Surrogate-model predictions

We ran estimated r2SCAN+rVV10 on C2/m CuAl(001) deposited on P4/nmm CaHI(001) (remark: this method failed a lab check: work of separation) and found that its work of separation is 0.4 J/m². We ran estimated r2SCAN+rVV10 on Pm-3m SrTl(110) on I4/mmm MoSi2(101) and found that its work of separation is 2 J/m². When Fm-3m Li₃Sb(100) deposited on Pnma Sr₃GeO(010) is calculated with estimated r2SCAN+rVV10, the work of separation is 1.3 J/m². When P6/mmm ScB₂(10-11) deposited on Fd-3m HfMo₂(111) is calculated with estimated r2SCAN+rVV10, the work of separation is 4.6 J/m².